# Properties predicted by machine learning for possibly hypothetical materials

[ML-r2SCAN with HSE06 band edges] TlAlCaS3 [P21/m], S on Ca's site, in the growth that favours it most (remark: further charges may be stable): formation energy with Fermi level in mid gap = 0.97 eV
[an ML model of the study of a defect (r2SCAN+rVV10, against HSE06's band edges, with one trapped carrier's self-interaction removed)] Na2LiAl3Si6N12 [P21/c], Ho on Al's site (remark: further charges may be stable): defect's formation energy in mid-gap, under the growth that favours it = 1.76 eV
[ML-r2SCAN+rVV10 with HSE06 band edges] Ag2ScAlSe4 [I-4], Se vacancy, in the growth that favours it most (remark: further charges may be stable): formation energy with Fermi level in mid gap = 2.57 eV
[ML-r2SCAN with HSE06 band edges] Ag1 Ga1 Hg2 S4 [I-42m], S monovacancy (V(S)), at the chemical potential limit most favorable to the defect (remark: further charges may be stable): formation energy with Fermi level in mid gap = 0.87 eV
[an ML model of the study of a defect (r2SCAN+rVV10, against HSE06's band edges)] Li2 Si1 Te3 [Cc], Li monovacancy (V(Li)) (remark: further charges may be stable): defect's formation energy in mid-gap, under the growth that favours it = 0.35 eV
[an ML model of the study of a defect (r2SCAN+rVV10, against HSE06's band edges)] Ag1 As2 In3 Te2 [P-4m2], interstitial Br atom (Br(i)) (remark: further charges may be stable): defect's formation energy in mid-gap, under the growth that favours it = 2.13 eV
[an ML model of the study of a defect (r2SCAN, against HSE06's band edges, with one trapped carrier's self-interaction removed)] CaMgOS [P63mc], Li on Ca's site (remark: further charges may be stable): defect's formation energy in mid-gap, under the growth that favours it = 0.47 eV
[ML-r2SCAN+rVV10 with HSE06 band edges] F1 In1 S4 Sb2 [Aea2], Sb-on-In antisite defect (Sb(In)), at the chemical potential limit most favorable to the defect (remark: further charges may be stable): formation energy with Fermi level in mid gap = 0.32 eV
[ML-r2SCAN with HSE06 band edges] La6 Mo1 O12 [R-3], Gd substitutional on La (Gd(La)), at the chemical potential limit most favorable to the defect (remark: further charges may be stable): formation energy with Fermi level in mid gap = -0.03 eV
[ML-r2SCAN with HSE06 band edges] GeO2 [Pbcn], Ga on Ge's site, in the growth that favours it most (remark: further charges may be stable): formation energy with Fermi level in mid gap = 1.08 eV
[ML-r2SCAN+rVV10 with HSE06 band edges] Li6 S9 Se1 Tm4 [Pm], Si substitutional on S (Si(S)), at the chemical potential limit most favorable to the defect (remark: further charges may be stable): formation energy with Fermi level in mid gap = 3.76 eV
[an ML model of the study of a defect (r2SCAN, against HSE06's band edges)] La2 O3 [P-3m1], interstitial Cu atom (Cu(i)) (remark: further charges may be stable): defect's formation energy in mid-gap, under the growth that favours it = 2.56 eV